# Surrogate-model predictions for materials that may not exist

[ML-r2SCAN] Y6Si3S14 [P3], Si and Y on each other's sites, charge: 0: energy to exchange two nearby atoms = 2.28 eV
[ML-r2SCAN] BaDyAl3B2O10 [P4/mmm], Dy and Ba on each other's sites, charge: 0: energy to exchange two nearby atoms = 3.00 eV
[ML-r2SCAN] monoclinic La4Y7Si6 [C2/m], La_Y–Y_La double antisite, charge: 0: energy to exchange two nearby atoms = 0.07 eV
[ML-r2SCAN] rhombohedral Y2MgGePb3O9 [R3], Ge_Mg–Mg_Ge double antisite, charge: 0: energy to exchange two nearby atoms = 1.25 eV
[ML-r2SCAN] RbSr2Ta3O10 [P4/mmm], Ta and Rb on each other's sites, charge: 0: energy to exchange two nearby atoms = 5.44 eV
[ML-r2SCAN] Tm₂Ni₁₂Te₇ (thulium nickel telluride) [P6̄], single Ni ↔ Tm site swap, charge: 0: energy to exchange two nearby atoms = 2.22 eV
[ML-r2SCAN+rVV10] LaAuSb2 [P4/nmm], Au and Sb on each other's sites, charge: 0: energy to exchange two nearby atoms = 2.03 eV
[ML-r2SCAN] tetragonal Cr2La [I4/mcm], La_Cr–Cr_La double antisite, charge: 0: energy to exchange two nearby atoms = 1.81 eV
[ML-r2SCAN] ScNi5 [P6/mmm], Ni and Sc on each other's sites, charge: 0: energy to exchange two nearby atoms = 2.55 eV
[ML-r2SCAN] monoclinic W2NiPt8 [C2/m], Pt_Ni–Ni_Pt double antisite, charge: 0: energy to exchange two nearby atoms = -0.04 eV
[ML-r2SCAN] rhombohedral Ti6MnCu2B6 [R3], Cu_Ti–Ti_Cu double antisite, charge: 0: energy to exchange two nearby atoms = 1.79 eV
[ML-r2SCAN] hexagonal Ba5Ga5Mn [P-6m2], Ga_Mn–Mn_Ga double antisite, charge: 0: energy to exchange two nearby atoms = 0.60 eV
[ML-r2SCAN+rVV10] Y2CaSe4 [Fd-3m], Ca and Y on each other's sites, charge: 0: energy to exchange two nearby atoms = 0.75 eV
[ML-r2SCAN] cubic Ba2PdInO6 [Fm-3m], In_Ba–Ba_In double antisite, charge: 0: energy to exchange two nearby atoms = 3.63 eV
[ML-r2SCAN] tetragonal W2Ca [P42/mnm], Ca_W–W_Ca double antisite, charge: 0: energy to exchange two nearby atoms = 2.87 eV
[ML-r2SCAN] cubic ZnSe2 [Pa-3], Se_Zn–Zn_Se double antisite, charge: 0: energy to exchange two nearby atoms = 3.04 eV
[ML-r2SCAN] tetragonal V2Pd9Sb [P4/mmm], single Pd ↔ V site swap, charge: 0: energy to exchange two nearby atoms = 0.29 eV
[ML-r2SCAN] monoclinic Zr4PSe5 [C2/m], P_Se–Se_P double antisite, charge: 0: energy to exchange two nearby atoms = 1.18 eV
[ML-r2SCAN+U] Sr3CoMnO6 [C2/c], Co and Mn on each other's sites, charge: 0: energy to exchange two nearby atoms = 1.36 eV
[ML-r2SCAN] hexagonal LiWO2 [P63/mmc], Li_W–W_Li double antisite, charge: 0: energy to exchange two nearby atoms = 2.31 eV
[ML-r2SCAN] Y2Pd5Ag [I4/mmm], Pd and Y on each other's sites, charge: 0: energy to exchange two nearby atoms = 2.74 eV
[ML-r2SCAN] cubic Sc9Cu8Ag2Sb3 [Pm-3n], Sb_Sc–Sc_Sb double antisite, charge: 0: energy to exchange two nearby atoms = 2.27 eV
[ML-r2SCAN+rVV10] WP2Se7 [P1], W and Se on each other's sites, charge: 0: energy to exchange two nearby atoms = 6.08 eV
[ML-r2SCAN] monoclinic Rb2BiSbF8 [P21], Rb_Sb–Sb_Rb double antisite, charge: 0: energy to exchange two nearby atoms = 0.67 eV
[ML-r2SCAN+rVV10] orthorhombic MgSrSe2 [Pmn21], Sr_Mg–Mg_Sr double antisite, charge: 0: energy to exchange two nearby atoms = 1.19 eV
[ML-r2SCAN] orthorhombic TiV3As4Pd2 [Pmm2], Pd_Ti–Ti_Pd double antisite, charge: 0: energy to exchange two nearby atoms = 1.09 eV
[ML-r2SCAN] trigonal MgGeTeO6 [P-31c], Ge_Te–Te_Ge double antisite, charge: 0: energy to exchange two nearby atoms = 1.48 eV
[ML-r2SCAN+rVV10] orthorhombic AgBiTeSe [Pnma], Bi_Te–Te_Bi double antisite, charge: 0: energy to exchange two nearby atoms = 1.48 eV
[ML-r2SCAN] orthorhombic SrSbF5 [Pbcm], Sr_Sb–Sb_Sr double antisite, charge: 0: energy to exchange two nearby atoms = 1.27 eV
[ML-r2SCAN] Cu2HgInS4 [I-42m], Cu and Hg on each other's sites, charge: 0: energy to exchange two nearby atoms = 0.10 eV
[ML-r2SCAN] tetragonal MoAs2 [P-4m2], As_Mo–Mo_As double antisite, charge: 0: energy to exchange two nearby atoms = 4.08 eV
[ML-r2SCAN] tetragonal Ba3Sc2O6 [I4/mmm], Sc_Ba–Ba_Sc double antisite, charge: 0: energy to exchange two nearby atoms = 2.98 eV